Estimates, from a fitted model

Among its properties, NO4Yb (I4_1/amd, #141) has an ML-estimated elastic constant c33 of 93 gigapascals.